Values estimated by a neural network for materials that may not exist:

Calculations on Hf₁₆Zn₃InC₉N₃ (R3m) with ML-DFT-r2SCAN yield an ε″ (interband, 0.75 eV) of 38.9. Calculations on Al₈Cu (I4/mmm) with ML-DFT-r2SCAN yield an ε″ (interband, 0.75 eV) of 86. Calculations on Mg₆Zn₅Pd₂Ru₂W (P4̄3m) with ML-DFT-r2SCAN yield an ε″ (interband, 0.75 eV) of 52. With ML-DFT-r2SCAN, we obtain for TbHg2 (Fd-3m) an ε″ (interband, 0.75 eV) of 40.6. Calculations on Ta₂V₄P₈Pd₂Ru (P3̄1m) with ML-DFT-r2SCAN yield an ε″ (interband, 0.75 eV) of 47.5. With ML-DFT-r2SCAN, we obtain for Co₇Pt (P6₃/mmc) an ε″ (interband, 0.75 eV) of 45.5. Calculations on YPt₄B₄ (P4₂/nmc) with ML-DFT-r2SCAN yield an ε″ (interband, 0.75 eV) of 35.6. With ML-DFT-r2SCAN, we obtain for LaIn₈ (I4/mmm) an ε″ (interband, 0.75 eV) of 118.